The (111) surface of AgFeO3 (I4/mmm) was studied in ML-DFT-r2SCAN, where its work function Φ equals 6.12 eV. Within ML-DFT-r2SCAN, a (001) slab of Ta2FeSi (No. 86) is found to have a work function Φ of 4.38 eV. A (101) slab of In3GaSn (No. 11) was studied in ML-DFT-r2SCAN, where its work function Φ equals 4.02 eV. Within ML-r2SCAN+rVV10, a (111) slab of IrZn4 (No. 229) is found to have a work function Φ of 4.46 eV. Within ML-DFT-r2SCAN, a (10-10) slab of GdCdSi (No. 194) is found to have a work function Φ of 3.56 eV. Within ML-DFT-r2SCAN, the (112) surface of Gd2BiO2 (C2/m) is found to have a work function Φ of 3.31 eV. The (100) surface of Zr6ReGa5 (Cmmm) was studied in ML-DFT-r2SCAN, where its work function Φ equals 4.14 eV. Within ML-DFT-r2SCAN, a (010) slab of Mn3Al2Si3 (No. 2) is found to have a work function Φ of 4.46 eV. Within ML-r2SCAN+rVV10, a (10-11) slab of indium(III) telluride (No. 166) is found to have a work function Φ of 5.35 eV. Within ML-DFT-r2SCAN, a (001) slab of Ca4Ni2CuC5 (No. 12) is found to have a work function Φ of 2.21 eV. Within ML-DFT-r2SCAN, a (22-1) slab of La2SiTe (No. 15) is found to have a work function Φ of 3.49 eV. Within ML-DFT-r2SCAN, a (111) slab of Mg2PdCu (No. 123) is found to have a work function Φ of 4.01 eV. Within ML-DFT-r2SCAN, a (001) slab of Se2Bi (No. 139) is found to have a work function Φ of 4.97 eV. Within ML-DFT-r2SCAN, a (100) slab of Hf4VFe5 (No. 123) is found to have a work function Φ of 3.76 eV. A (11-21) slab of NiZn2 (No. 164) was studied in ML-DFT-r2SCAN, where its work function Φ equals 4.52 eV. Within ML-DFT-r2SCAN, a (001) slab of Y2MnGa2Cu4Mo3 (No. 99) is found to have a work function Φ of 3.08 eV. A (141) slab of BaSr4Mg (No. 44) was studied in ML-DFT-r2SCAN, where its work function Φ equals 2.57 eV. The (210) surface of Fe4GaS8 (F-43m) was studied in ML-DFT-r2SCAN, where its work function Φ equals 5.69 eV. Within ML-DFT-r2SCAN, a (401) slab of MgZr17Mn3Ru3 (No. 12) is found to have a work function Φ of 3.53 eV. The (100) surface of HfSb2 (Fd-3m) was studied in ML-DFT-r2SCAN, where its work function Φ equals 4.50 eV. Within ML-DFT-r2SCAN, a (110) slab of TiMoAs2 (No. 123) is found to have a work function Φ of 4.35 eV. Within ML-DFT-r2SCAN, a (20-21) slab of PmSc3Mn3Ni (No. 194) is found to have a work function Φ of 3.24 eV. A (11-22) slab of FeCu16Ir (No. 187) was studied in ML-DFT-r2SCAN, where its work function Φ equals 4.66 eV. Within ML-DFT-r2SCAN, a (103) slab of Sc4Ni2O (No. 139) is found to have a work function Φ of 3.01 eV.